Surrogate-model predictions

Calculations on Fm-3m NdTe(100) on Fm-3m ScB12(111) with ML-predicted r²SCAN+rVV10 yield an interfacial work of separation of 2.33 J m-2.

Calculations on a TiC(100)/c-BN(110) stack with ML-predicted r²SCAN+rVV10 (remark: this method failed a lab check: work of separation) yield an interfacial work of separation of 0.55 J m-2.

Calculations on a Nb3Si(100)/Au(100) stack with ML-predicted r²SCAN+rVV10 yield an interfacial work of separation of 3.47 J m-2.

With ML-predicted r²SCAN+rVV10, we obtain for a Hf3Si2(110)/Nb2Se(001) stack an interfacial work of separation of 2.54 J m-2.